Task: estimate the ML-HSE06 hybrid DFT result for SO3 (R-3c).
Answer: predicted band gap 3.47 eV

Task: estimate the ML-HSE06 hybrid DFT result for CoNaK₂H₆ (P3̄m1).
Answer: predicted band gap 4.32 eV

Task: estimate the ML model of a dielectric-dependent hybrid+SOC result for a PbSn₀.₇₅Zr₀.₂₅O₃/YIn₀.₅Sc₀.₅O₃ heterostructure, pseudomorphic on BaSn₀.₅Ti₀.₅O₃(001) (remark: this method failed a lab check).
Answer: hole barrier from the first layer into the second 0.58 eV

Q: What does an ML model of a dielectric-dependent hybrid+SOC give for β-AlIn0.5Ga0.5O3/β-Al1.25In0.25Ga0.5O3 on β-Ga2O3(001) (remark: this method failed a lab check)?
A: The electron barrier from the first layer into the second is 0.53 eV.

Q: What does ML-r2SCAN meta-GGA give for AgCdZn₃Ca₃Te₂Se₆ (P1̄)?
A: The hole mass is 1.36 m_e.

Task: estimate the ML-r2SCAN+rVV10 result for Ni(111)/RuSi(110) (caesium chloride type) (remark: this method failed a lab check).
Answer: work of separation 4.22 J/m²

Q: What does ML-r2SCAN with HSE06's shift give for amorphous Si64Zr36 oxide (remark: a learned potential made the glass; this method failed a lab check)?
A: The predicted Tauc gap is 5.78 eV.

Q: What does ML-r2SCAN meta-GGA give for a dilute Si solute in Mo (Im-3m)?
A: The heat of solution from its element is -0.54 eV.

Q: What does ML-r2SCAN meta-GGA give for HfGe on a Ga₂AsSb(001) substrate?
A: The interface energy is 0.71 J/m².

Q: What does ML-HSE06+SOC give for InP/AlAs on In0.375Al0.625As(001) (remark: this method failed a lab check)?
A: The electron barrier from the first layer into the second is 0.31 eV.

Q: What does an ML model of a learned potential give for amorphous Al66Si34 oxynitride with 9% N?
A: The density is 2.74 g/cm³.

Task: estimate the ML-r2SCAN meta-GGA result for Al₂CuNaTe₄ (I4̄2m) (temperature: 300).
Answer: mean lattice thermal conductivity with one isotope of each element at 300 K by the Boltzmann equation in r2SCAN 2.54 W/(m K)

Task: estimate the ML-r2SCAN meta-GGA result for TaCa₂LaBa₂O₈ (P4/mmm).
Answer: mean electron mass 0.72 m_e

Task: estimate the ML-r2SCAN+rVV10 result for amorphous ZrO₂–Y₂O₃ (91.9 mol% ZrO₂, 8.1 mol% Y₂O₃) (remark: a learned potential made the glass).
Answer: density 5.48 g/cm³

Task: estimate the ML-r2SCAN meta-GGA result for AgCo₁₄Al₇As₁₅ (R3m).
Answer: plasma frequency 2.16 eV

Task: estimate the ML-r2SCAN+rVV10 result for C₁₆H₂₀O₂ (P2₁/c).
Answer: mean electron mass 4.8 m_e

Q: What does ML-r2SCAN with HSE06's shift give for amorphous (Bi₂O₃)₀.₅₃₈(SiO₂)₀.₄₆₂ (remark: a learned potential made the glass; this method failed a lab check)?
A: The predicted Tauc gap is 3.63 eV.

Task: estimate the ML-r2SCAN meta-GGA result for Ga₂Ni (P4/mbm).
Answer: predicted band gap 0.00 eV

Q: What does ML-r2SCAN meta-GGA give for Pt₄Rh₄W (I4/mmm)?
A: The energy of formation is -0.22 eV/atom.

Q: What does ML-r2SCAN+rVV10 with HSE06 band edges give for monolayer TiS₃ contacted by AuAl₂(111) (remark: this method failed a lab check)?
A: The electron barrier is 0.13 eV.

Task: estimate the ML-r2SCAN meta-GGA result for SiO₂/HfO₂ (amorphous, oxide dipole layer with Ra/Gd = 75/25) (remark: a learned potential made the glass; this method failed a lab check; the HfO2 is largely crystalline).
Answer: threshold shift -0.967 V

Q: What does ML-r2SCAN+rVV10 give for C₄H₄IN₂NaO₃ (C2/c)?
A: The mean electron mass is 7.9 m_e.

Q: What does an ML model of a dielectric-dependent hybrid+SOC give for a KTaO₃/PbGe₀.₇₅Ti₀.₂₅O₃ heterostructure, pseudomorphic on SrTiO₃(001) (remark: this method failed a lab check)?
A: The hole barrier from the first layer into the second is -1.14 eV.

Task: estimate the ML-r2SCAN+U result for Mo₂BiF₁₁ (Ibam) (T = 300 K).
Answer: isotopically pure lattice thermal conductivity 0.99 W/(m K)

Task: estimate the ML-r2SCAN+U result for Cu3(AsO4)2 (P21/c) (at 300 K).
Answer: isotopically pure lattice thermal conductivity 5.8 W/(m K)

Q: What does ML-r2SCAN+rVV10 give for CdS2O5 (P21/c)?
A: The bulk modulus is 32.6 GPa.

Task: estimate the ML-DD-RSH-CAM result for the point defect Li_Zn in ZnBaP₂O₇ (P1̄) (remark: further charges may be stable).
Answer: transition level above valence band (0/-1) 2.49 eV

Q: What does ML-r2SCAN+rVV10 give for RhPd₂S₆ (P3̄1m)?
A: The shear modulus is 27.9 GPa.

Task: estimate the ML-r2SCAN+U result for CoYb₂BaO₅ (Pnma).
Answer: predicted band gap 0.64 eV

Q: What does ML-HSE06+SOC give for Zn0.375Cd0.625Se/Hg0.125Mg0.875S0.375Se0.625 on InP(001) (remark: this method failed a lab check)?
A: The hole barrier from the first layer into the second is 0.71 eV.

Task: estimate the ML-r2SCAN meta-GGA result for a-SiO₂ with a Be₃Ti metal gate (remark: a learned potential made the glass; this method failed a lab check).
Answer: effective work function 3.85 eV

Q: What does ML-r2SCAN meta-GGA give for amorphous SiO2/HfO2 with an oxide layer of 75% Sn and 25% Ba (remark: a learned potential made the glass; this method failed a lab check; the HfO2 is largely crystalline)?
A: The threshold shift is -0.442 V.